Surrogate-model predictions

{"formula": "HfO2", "sg": "Pca21", "case": "complex of a Be atom occupying a Hf site and F replacing an O atom", "xc": "ML-predicted HSE06", "complex binding energy for total charge +2 [eV]": 0.53}
{"formula": "4H-SiC", "case": "nearest-neighbor pair of a F atom at an interstitial site and a Mg atom occupying a Si site", "xc": "ML-predicted HSE06", "binding energy (positive if they attract) (Mg_Si(-1) + F_i(+1) → Mg_Si–F_i(0)) [eV]": 2.03}
{"formula": "alpha-Al2O3", "sg": "R-3c", "case": "Ga substituting for Al as a nearest neighbour of the Fe-on-Al substitution", "xc": "ML-HSE06", "charge-conserving binding energy for Fe_Al(-1) + Ga_Al(0) → Fe_Al–Ga_Al(-1) [eV]": 0.02}
{"formula": "wurtzite GaN", "sg": "P63mc", "case": "As_N-Na_Ga pair", "xc": "ML-HSE06", "pair binding energy at total charge 0 [eV]": 1.5}